Surrogate-model predictions

polar orthorhombic HfO2, complex of N in place of one O atom and a Hf vacancy by surrogate HSE06 => binding energy (positive if they attract) (N_O(+3) + v_Hf(0) → N_O–v_Hf(+3)) 5.73 eV
bulk 2H-MoS2, hafnium in place of one molybdenum atom paired with sodium replacing a molybdenum atom by surrogate HSE06 => neutral-state association energy 0.96 eV
beta-Ga2O3 in C2/m, first-neighbour pair formed by a single S atom replacing O and Se at a site normally held by O by ML-HSE06 => binding energy for all-neutral constituents 0.06 eV
C-type Y2O3, magnesium atom occupying an yttrium site paired with a silicon atom occupying an yttrium site by estimated HSE06 => binding energy of the complex formed via Mg_Y(-1) + Si_Y(+1) → Mg_Y–Si_Y(0) 0.6 eV
HfZrO4 in Pc, chromium atom at an interstitial site beside lanthanum at a hafnium site, an ordered alloy by ML-predicted HSE06 => binding energy of the complex formed via La_Hf(-1) + Cr_i(0) → La_Hf–Cr_i(-1) 0.33 eV
ZrSiO4 in I41/amd, B atom occupying a Zr site paired with interstitial K by surrogate HSE06 => binding energy of the complex formed via B_Zr(-2) + K_i(+1) → B_Zr–K_i(-1) 2.06 eV
4H-SiC, B on C's site next to interstitial K by estimated HSE06 => binding energy with the Fermi level at the conduction band's bottom 0.83 eV
cubic Sc2O3, P-on-Sc substitution in the first coordination shell of Sr substituting for Sc by ML-HSE06 => equilibrium binding energy at mid-gap 0.96 eV
Si2N2O in Cmc21, Ca_Si-V_Si complex by estimated HSE06 => fixed-charge binding energy for Ca_Si(-2) + v_Si(-3) → Ca_Si–v_Si(-5) -1.48 eV
monoclinic ZrO2, substitutional W on the Zr sublattice next to a H atom at an interstitial site by ML-HSE06 => charge-conserving binding energy for W_Zr(0) + H_i(+1) → W_Zr–H_i(+1) 0.22 eV
c-BN, vacancy of B next to interstitial Ni by ML-HSE06 => binding energy of the +1 complex 3.98 eV
diamond-cubic Ge in Fd-3m, nearest-neighbour pair of Sn at a site normally held by Ge and Zn on the Ge sublattice by ML-estimated HSE06 => Fermi-level-dependent binding energy at the valence band's top 0.1 eV